Estimates, from a fitted model

# ML-estimated fundamental band gap [electron-volts]; ML-estimated volume modulus [gigapascals]; ML-estimated formation enthalpy [eV/atom]; ML-estimated volume per atom [Å³]
Cl2CsNa is 7.88 19.2 -2.21 30.5
Sb0.4In0.6I3 is 2.15 11.1 -0.46 42.0
ZnBi2Te4 is 0.37 33.0 -0.29 32.0
K4Mg4Si19 is 0.93 60 -0.09 21.8
AlSb2Se7Tl2 is 1.26 22.2 -0.43 28.8
RbY0.43S2Sc0.57 is 3.38 49.4 -2.08 25.4
AgCu3S4Ti is 1.65 66 -0.67 18.54
Al2BaSiTe6 is 1.84 25.2 -0.79 33.2